A fitted model's guesses for possibly hypothetical materials (not calculations):

When Li on the Cu site in CuLiMn$_{3}$Te$_{4}$ (Pna2$_{1}$) is calculated with ML-HSE06 (remark: further charges may be stable), the (+1/0) level relative to the valence band maximum is 0.0 eV.